Estimates from a network trained on simulations for real and hypothetical materials

When iron-yttrium-phosphorus metallic glass (71 at.% Fe, 24 at.% Y and 5 at.% P) is calculated with ML-r²SCAN (remark: a learned potential made the glass), the per-atom formation energy is 0.01 eV per atom.
When a neutral antimony-site vacancy ($\mathrm{V_{Sb}}$) in orthorhombic NiSb$_3$O$_6$ [Pbam] (μ_Sb at the Sb-rich limit) is calculated with ML-r²SCAN+U, the formation energy E$_f$ is 4.07 eV.
When the orthorhombic KLaNb$_2$O$_7$ (001) surface [Amm2] (from the bulk band edges) is calculated with ML-HSE, the VBM depth below vacuum is 5.81 eV.
We ran ML-r²SCAN+rVV10 on Sc3BeTl3Hg2Br18 [P-1] and found that its hole eff. mass is 3.4 m₀.
When Ba2FeTeO6 [I4/mmm] is calculated with ML-r²SCAN+U and HSE06, the static dielectric constant is 17.3.
We ran an ML model of a dielectric-dependent hybrid+SOC on La0.5Bi0.5Al0.25Sc0.75O3/La0.5Bi0.5ScO3 on YLuO3(001) (remark: this method failed a lab check) and found that its ΔE$_v$ (La$_{0.5}$Bi$_{0.5}$Al$_{0.25}$Sc$_{0.75}$O$_3$ relative to La$_{0.5}$Bi$_{0.5}$ScO$_3$) is -0.04 eV.
We ran ML-r²SCAN+rVV10 on amorphous N44Zr29Te15Sb12 oxide (remark: a learned potential made the glass) and found that its per-atom formation energy is -2.00 eV per atom.
When BaTa6O16 [Cm] is calculated with ML-r²SCANh, the high-frequency dielectric constant is 4.64.
We ran ML-HSE on a-Si$_{18.6}$Nb$_{10.4}$Al$_{8.2}$O$_{37.7}$N$_{25.1}$ (remark: a learned potential made the glass) and found that its predicted band gap including tail states is 3.08 eV.
When aluminum(111) on top of zircon-type yttrium orthovanadate (100) is calculated with ML-r²SCAN+rVV10 with HSE06 band edges, the n-type Schottky barrier is 0.24 eV.
When an aluminum substitutional on tin ($\mathrm{Al_{Sn}}$) in suredaite (PbSnS$_3$) (in the growth environment that most promotes this defect) is calculated with ML-r²SCAN+rVV10 with HSE06 band edges (remark: further charges may be stable), the energy of defect formation with the Fermi level at the gap centre is 0.54 eV.
We ran ML-r²SCAN+rVV10 on amorphous P8Zr92 (remark: a learned potential made the glass) and found that its modulus of elasticity in tension is 78 GPa.
When the K$_{0.5}$Na$_{0.5}$Nb$_{0.5}$Sb$_{0.5}$O$_3$/K$_{0.5}$Na$_{0.5}$SbO$_3$ interface, strained to SrSnO$_3$ (001) is calculated with an ML model of a dielectric-dependent hybrid+SOC (remark: this method failed a lab check), the ΔE$_c$ (K$_{0.5}$Na$_{0.5}$SbO$_3$ relative to K$_{0.5}$Na$_{0.5}$Nb$_{0.5}$Sb$_{0.5}$O$_3$) is -2.44 eV.
We ran ML-r²SCAN on crystalline CrNb on amorphous HfSiO4 (remark: a learned potential made the glass) and found that its work of separation W$_{sep}$ without relaxation is 2.36 J/m2.
When a-Sn-Si-Mg-In-O (cation ratio Sn:Si:Mg:In = 58:26:10:6) is calculated with ML-r²SCAN+rVV10 (remark: a learned potential made the glass), the per-atom formation energy is -2.13 eV per atom.
When hexagonal Hf$_3$Al$_2$Au$_3$ [P$\bar{6}$2m] is calculated with ML-r²SCAN, the E$_{form}$ is -0.53 eV per atom.